Formula, Symmetry, Method, F_vib(200 K) [meV/atom]
SrNi5, P6/mmm, ML-r2SCAN, 10
Rh3Ga4, C2/m, ML-r2SCAN, 5
InF3 (indium fluoride), "Pnma, #62", ML-r2SCAN, 33
PoTe3Ir4O16, Cmcm, ML-r²SCAN+U, 56